ML estimates (not first-principles results).

Task: estimate the ML-r2SCAN result for the (10-1) face of Mg2HoNbO6 (space group No. 14) (remark: 4f levels left out).
Answer: E_vac − E_VBM 6.4 eV